Machine-learning estimates (not first-principles results):

ML-HSE06 run on skutterudite iridium triarsenide, sulfur replacing arsenic (remark: further charges may be stable) finished: (0/1+) donor level above the valence band = 0.1 eV
ML-HSE06 run on Sm2OSeF2 in P63/m, F vacancy (remark: further charges may be stable; 4f levels left out) finished: (1−/0) acceptor level above the valence band = 3.5 eV
ML-RPBE run on Ni5 Sb1 Si2(001) surface in I4/mcm finished: RPBE-calculated hydrogen adsorption energy ΔE_H* = 0.0 eV
ML-r2SCAN run on VPt3 on In2AsP(110) finished: interfacial energy per unit area (γ_int) = 0.4 J/m^2
ML-r2SCAN+rVV10 run on Br3 I3 Na2 Sn1 in P-31m finished: electron effective mass = 0.5 m₀
ML-r2SCAN+rVV10 with HSE06 band edges run on cubic MgS (100) covered by cubic KBr (100) finished: valence band offset ΔEv (positive if lower in MgS) = -1.4 eV
ML-r2SCAN+rVV10 with HSE06 band edges run on orthorhombic PdS2 (001) covered by tetragonal Bi2O2Se (101) finished: valence band offset ΔEv (positive if lower in PdS2) = 0.2 eV
ML-r2SCAN with HSE06 band edges run on rubidium iron molybdate in Pbcn, iron antisite on the molybdenum site, under the most favorable growth conditions for the defect (remark: further charges may be stable) finished: ΔHf (EF = E_VBM + Eg/2) = 3.5 eV
ML-r2SCAN+rVV10 run on TlYF4 in P21/m finished: predicted energy band gap = 4.5 eV
an ML model of a dielectric-dependent hybrid with spin–orbit coupling run on BaZr0.25Ti0.75O3/PbZr0.5Sn0.5O3 on BaSnO3(001) (remark: this method failed a lab check) finished: conduction band offset ΔEc (positive if lower in BaZr0.25Ti0.75O3) = 0.7 eV
ML-r2SCAN run on Co4 Cu1 Ti1 in F-43m (remark: without LO-TO splitting) finished: maximum zone-center phonon frequency (no LO-TO splitting) = 364 1/cm
ML-r2SCAN run on Ir1 Se1 Sn1 in P2_1/c finished: electron effective mass = 0.9 m₀